Estimates for ideal, clean interfaces

formula	method	remark	result
Pnma FeB(110) on Fm-3m Pd(100)	ML-estimated r2SCAN+rVV10	-	interface separation energy 3.81 J m⁻²
AgGaTe₂ (110)/AgAlTe₂ (110) interface	ML-estimated r2SCAN+rVV10	-	interface separation energy 0.83 J m⁻²
ThN (110)/SiO₂ (110) (I4̄2d) interface	ML-estimated r2SCAN+rVV10	this method failed a lab check: work of separation	interface separation energy 2.68 J m⁻²
Nb₅Ge₃ (110)/Co₂FeAl (111) interface	ML-estimated r2SCAN+rVV10	-	interface separation energy 4.51 J m⁻²
TaB (111)/AgInSe₂ (110) interface	ML-estimated r2SCAN+rVV10	this method failed a lab check: work of separation	interface separation energy 1.68 J m⁻²
Al (100)/Mo (111) interface	ML-estimated r2SCAN+rVV10	-	interface separation energy 4.26 J m⁻²
SiSe₂ (010)/CuGaSe₂ (101) interface	ML-estimated r2SCAN+rVV10	-	interface separation energy 0.41 J m⁻²
Si (111)/RbHoS₂ (0001) interface	ML-estimated r2SCAN+rVV10	-	interface separation energy 0.32 J m⁻²
Im-3m Cs(100) on Imma BaPbO3(121)	ML-estimated r2SCAN+rVV10	this method failed a lab check: work of separation	interface separation energy 1.59 J m⁻²
I41md NbP(001) on Fm-3m CaF2(111)	ML-estimated r2SCAN+rVV10	this method failed a lab check: work of separation	interface separation energy 0.96 J m⁻²
PdSi (011)/Rh (100) interface	ML-estimated r2SCAN+rVV10	-	interface separation energy 4.43 J m⁻²
Al (100)/Cu₃AsS₄ (110) interface	ML-estimated r2SCAN+rVV10	this method failed a lab check: work of separation	interface separation energy 1.36 J m⁻²
P63/mmc Zr2InN(0001) on Fd-3m CoAl2O4(111)	ML-estimated r2SCAN+rVV10	this method failed a lab check: work of separation	interface separation energy 2.45 J m⁻²
Nb₃Ge (100)/LaPd₃ (100) interface	ML-estimated r2SCAN+rVV10	-	interface separation energy 4.41 J m⁻²
AlB₂ (101̄1)/BaHCl (001) interface	ML-estimated r2SCAN+rVV10	this method failed a lab check: work of separation	interface separation energy 0.41 J m⁻²
HoRh (111)/RuGa₂ (001) interface	ML-estimated r2SCAN+rVV10	this method failed a lab check: work of separation	interface separation energy 3.45 J m⁻²
Cmcm CrB(111) on P63/mmc Hf2S(10-12)	ML-estimated r2SCAN+rVV10	-	interface separation energy 3.84 J m⁻²
HfB₂ (112̄0)/RbLaO₂ (101̄4) interface	ML-estimated r2SCAN+rVV10	this method failed a lab check: work of separation	interface separation energy 1.25 J m⁻²
KPrO₂ (101̄4)/Sb₂Te₃ (0001) interface	ML-estimated r2SCAN+rVV10	-	interface separation energy 0.45 J m⁻²
MnGa (001)/HoS (100) interface	ML-estimated r2SCAN+rVV10	-	interface separation energy 1.97 J m⁻²
P4/mmm MnIr(110) on Pnma SrCaGe(001)	ML-estimated r2SCAN+rVV10	this method failed a lab check: work of separation	interface separation energy 2.26 J m⁻²
R3m ZrCl2(0001) on P-3m1 Pr2O3(0001)	ML-estimated r2SCAN+rVV10	-	interface separation energy 0.26 J m⁻²
TaSb₂ (001)/CdTe (110) interface	ML-estimated r2SCAN+rVV10	this method failed a lab check: work of separation	interface separation energy 1.12 J m⁻²
NbSi₂ (101̄0)/HoRh (110) interface	ML-estimated r2SCAN+rVV10	-	interface separation energy 3.48 J m⁻²
Pd₃S (110)/Pt₃Ge (112) interface	ML-estimated r2SCAN+rVV10	-	interface separation energy 2.95 J m⁻²
Pt (001)/C-terminated antiperovskite-structured Ti₃AlC (111) stack	ML-estimated r2SCAN+rVV10	this method has passed no lab check, and failed one on pairs that react	work of interfacial separation per unit area 5.54 J m⁻²
Pm-3m Cu3Au(100) on P6/mmm SrPd5(10-10)	ML-estimated r2SCAN+rVV10	-	interface separation energy 3.42 J m⁻²
R-3 NiTiO3(0001) on Fm-3m SnTe(111)	ML-estimated r2SCAN+rVV10	-	interface separation energy 0.97 J m⁻²
R-3 NaBiO3(0001) on Cmc21 Si2N2O(100)	ML-estimated r2SCAN+rVV10	-	interface separation energy 0.53 J m⁻²
Fm-3m Ag(111) on Pnma SrZnO2(001)	ML-estimated r2SCAN+rVV10	this method failed a lab check: work of separation	interface separation energy 1.13 J m⁻²
TiAl (101)/fluorite-structured BaF₂ (110) stack	ML-estimated r2SCAN+rVV10	this method failed a lab check: a work of adhesion's change between two substrates	work of interfacial separation per unit area 0.63 J m⁻²
Fm-3m YB12(111) on R-3m Ba3Nb2O8(0001)	ML-estimated r2SCAN+rVV10	this method failed a lab check: work of separation	interface separation energy 0.42 J m⁻²